Rough figures, taken from calculations and perturbed at random.

For reference, the approximate r2SCAN+rVV10 unrelaxed interfacial cleavage energy for monolayer InSe on VSe2 is 0.44 J/m2.
We report the approximate HSE06 association energy for neutral pair from neutral constituents (positive = bound) for the Zr(Ga)–S(O) complex in β-Ga₂O₃ (#12) as about -0.71 eV.
We report the approximate r²SCAN minimum energy found with respect to the nearest pair for charge +1 and defect–defect distance 4.97 Å for the F(O)–Al(Y) complex in cubic Y₂O₃ as about 0.58 eV.
Based on approximate HSE06, the ΔE_seg (bulk Si → interface) for an interstitial Li atom at the GaP-on-Si(001) interface (2D concentration of 1.69×10¹⁴ atoms per cm²) is estimated at about 0.03 eV.
Within the approximate r²SCAN approximation, the metastable charge-state transition level (5+/4+) referenced to the VBM for the N(O)–F(O) complex in zircon (ZrSiO₄) (remark: F_O–N_O(+5) may not be converged; the host may rearrange around F_O–N_O(+5)) takes the value about 0.3 eV.
Approximate HSE06 association energy for Fermi energy at the conduction band edge (positive = bound) for the Ti(Ga)–Sn(Ga) complex in monoclinic Ga₂O₃: 0.19 eV.
[approximate r²SCAN] The minimum energy found with respect to the nearest pair for charge +2 and defect–defect distance 4.16 Å for the V(O)–Y(Al) complex in corundum (Al₂O₃) is 0.4 eV.
With the approximate r²SCAN functional, the energy of segregation to the interface from within AlN for Bi_N at the AlN/GaN(0001) interface (2D concentration of 0.71×10¹⁴ atoms per cm²) works out to -1.8 eV.
Method: approximate HSE06; property: E_mig for 3D diffusion; structure: Na hopping between interstitial positions in zincblende BAs (q=+1); value: 1.96 eV.
The approximate HSE06 number for the charge-state transition level (2+/0) referenced to the VBM of Cl on O's site next to Mg on Al's site in α-Al2O3 (R-3c) is about 0.32 eV.
For the Sn(Ga)–Cl(O) complex in monoclinic Ga₂O₃ (remark: at or just beyond a band edge in HSE06), the charge-state transition level (2+/0) referenced to the VBM expected from approximate r²SCAN is about 3.43 eV.
